This document contains no calculations or measurements, only machine-learned estimates of what each named method would give. Some random noise has been added.

In the case of the cobalt–gold complex (Co(i)–Au(i)) in germanium (Ge), the binding energy of the complex (isolated defects minus complex) for neutral defects from ML-predicted HSE06 is 0.82 eV.
In ML-predicted r2SCAN, the relaxed film-substrate work of separation associated with Os (0001) on YF3 (001) with a sheet density of 8.0e14 B atoms per cm² where the two meet (remark: not checked against measurements) is 0.34 J/m^2.
ML-predicted r2SCAN puts the bulk-to-interface segregation energy for an interstitial B atom located at the Si (001)/Co boundary (remark: an idealized interface) at -4.2 eV.
If ML-predicted r2SCAN+rVV10 is used for Pd2Si (11-21) covered first with F at 6.6 atoms per nm² and then with TiN (001) (remark: this method has passed no lab check, and failed one on pairs that react), the resulting work of adhesion (energy per area to part the interface into relaxed surfaces, leaving the impurity where the energy is lower) is 0.6 J/m^2.
Within ML-predicted HSE06, the association energy (energy released on pairing) for neutral defects for the Fe_i–Na_i complex in diamond-cubic germanium (Fd-3m) comes to 1.57 eV.
As for C occupying one Si site at an interface site in the AuZn (relaxed from COD 1510322)/Si (110) stack (remark: an idealized interface), the segregation energy (negative when the best interface site is more stable than a site inside the semiconductor) with ML-predicted r2SCAN comes out at -1.0 eV.
The predicted binding energy (neutral pair from neutral constituents, isolated defects minus complex) for interstitial Pt neighboring a S-on-O substitution in rutile (TiO2), using ML-predicted HSE06, is about 0.7 eV.
If you need the relaxed separation work (lower of the values for leaving the impurity on the film or on the substrate) for Pd (001) on W2C (111) with 0.57 ML of O between them (remark: not checked against measurements), ML-predicted r2SCAN gives 1.2 J/m^2.
For a single H interstitial in the interfacial region of MgPd/Si (111) (remark: an idealized interface), we find the ML-predicted r2SCAN segregation energy per dopant atom to be about -1.0 eV.
The relaxed interfacial work of separation that ML-predicted r2SCAN assigns to Cd (0001) deposited over an amount of S equivalent to 0.83 ML on TiO2-terminated BaTiO3 (001) (remark: not checked against measurements) is 0.15 J/m^2.
The entry for amorphous Sn0.6Zn0.4O1.6 on Si (001) with the Mo interstitial at the interface (remark: an idealized interface; a learned potential made the glass) records the ML-predicted r2SCAN segregation energy as 0.7 eV.
The ML-predicted r2SCAN+rVV10 result for the work of separation after relaxation of the Cu (111)/ZrO2-terminated BaZrO3 (001) interface with 9.5 atoms/nm² of P (remark: this method failed a lab check: a work of adhesion's change between two substrates) is 0.72 J/m^2.
Using ML-predicted HSE06, we find that the binding energy (positive if they attract) (between neutral defects) for the S–Mg complex (S_Si–Mg_Si) in zinc-blende Si₀.₅Ge₀.₅ (an ordered alloy) is about 1.43 eV.
In the ML-predicted r2SCAN+rVV10 description of the Os (0001)/corundum-structured Al2O3 (0001) interface with 0.38 ML of N (remark: this method failed a lab check: a work of adhesion's change between two substrates), the relaxed work of separation is about 1.1 J/m^2.
This section concerns an interstitial Ta atom at the interface of V3Ge on SiGe (001) (remark: an idealized interface), whose energy of segregation (dopant at the optimal interface site minus dopant in the semiconductor) in ML-predicted r2SCAN is -2.9 eV.
ML-predicted r2SCAN separation energy per unit area (after relaxation, impurity kept on the side that minimizes the energy) for the TiN (001)/zinc blende-structured SiC (110) interface with a sheet density of 6.5e14 Cl atoms per cm² (remark: not checked against measurements): 0.6 J/m^2.
For one Mn atom in an interstitial position at the amorphous Ti0.8Zr0.2O2/Ge (001) interface (remark: an idealized interface; a learned potential made the glass), the ML-predicted r2SCAN interface segregation energy (referenced to the dopant inside the semiconductor, negative if the best interface site attracts it) is -1.41 eV.
